Estimates, from a fitted model

# ML-estimated energy gap [electron volts]; ML-estimated formation enthalpy [eV/atom]; ML-estimated bulk modulus [GPa]
PbTeO4 | 3.2, -1.2, 78
CdTe0.75S0.25 | 1.5, -0.56, 46.7
Cs2SnBr0.14Cl5.86 | 4.5, -1.8, 10.1
CaC2Br2O2 | 4.1, -1.4, 17.4
Rb2PdCl4 | 1.9, -1.6, 13.6
Cr0.24Re0.76O2 | 0.61, -1.8, 243
Lu2CuMnO6 | 1.4, -2.7, 180
Sm6Ta4Se3O16 | 2.4, -3.3, 117
CsYHgS3 | 3.2, -1.5, 34.2
Rb5Nb2Br9O4 | 2.6, -1.9, 14.3
Zn0.55S0.68Ga0.32P0.45 | 2.1, -0.75, 67
CoTa4O11 | 3.0, -2.9, 198
Na7VAs4 (P4_2/nmc, #137) | 0.67, -0.58, 28.9
PdBr2O6 | 1.8, -0.12, 19.6
ErPdF7 | 2.9, -2.7, 30.0
Ba2Mn0.97Ti0.03Ag1.86Se2O2 | 1.2, -1.7, 60
Cs2SnI5.95Br0.05 | 1.3, -1.1, 10.4
Ca3Ir2Se7 | 0.9, -1.1, 63
Na0.7Cu0.3In5S8 | 1.9, -0.78, 61
KScSe2 | 2.4, -1.8, 44.4
Dy0.8Gd0.2FeO3 | 2.0, -2.9, 184
Ba2CoGe1.94C0.06O7 | 3.4, -2.4, 86
TlGeI3 | 1.8, -0.45, 16.2
Zr0.91Y0.09O1.926 | 5.2, -3.8, 184
Fe2W3O8 | 1.1, -1.8, 154
NaYSe2 | 3.2, -1.9, 40.9
SrH4Li2 | 4.2, -0.51, 34.6
CeSe0.94O0.06Br | 2.4, -2.3, 45.5
W0.44Nb0.56O3 | 3.1, -2.5, 63
Ti3Al0.02V1.98O9 (C2/c, #15) | 1.2, -3.0, 194
Sr2AlBiTe5 | 1.1, -1.1, 32.3
Ba5LaHf2NbO13 | 4.2, -3.5, 118